ML estimates for possibly hypothetical materials

With ML-r2SCAN with HSE06 band edges, we obtain for a native Ta interstitial in Y₂TaVS₈ (yttrium tantalum vanadium sulfide) (P3) (at the chemical potential limit most favorable to the defect) (remark: further charges may be stable) a formation energy with Fermi level in mid gap of 0.39 eV. Calculations on the Si-terminated CoSi(111) (FeSi type)/Cr(110) interface with ML-r2SCAN+rVV10 (remark: this method failed a lab check) yield a work of separation of 4.11 J/m². Calculations on a-Ge₄₇Te₂₂Se₂₀Si₁₁ with an ML model of a learned potential yield a density of 4.66 g/cm³. With ML-r2SCAN+rVV10, we obtain for Sr₆GaB₃S₁₂ (P2₁/c) (calculated at 300 K) an isotopically pure lattice thermal conductivity of 0.92 W/(m K).